DyMn2O5 in Pbam by ML-r2SCAN+U (remark: 4f levels left out) => estimated volume deformation potential of the minimum direct band gap -1.0 eV
O20H20Br4Cl2N4 in P-1 by ML-r2SCAN+rVV10 shifted to the HSE06 gap => Δn (long-wavelength limit) 0.10